# Machine-learning estimates for known or invented materials (not simulated directly)

compound	symmetry	method	result
CsLiSmTaO5	P4/nmm	ML-DFT-r2SCAN	electronic permittivity 3.53
orthorhombic CsK2TaSe4	Pnma, No. 62	ML-DFT-r2SCAN	electronic permittivity by r2SCAN 3.85
monoclinic MgBe2Te3	Cc, No. 9	ML-r2SCAN and r2SCAN+rVV10	electronic permittivity 6.33
Zn3(BO3)2	C2/c	ML-DFT-HSE06	electronic permittivity 2.87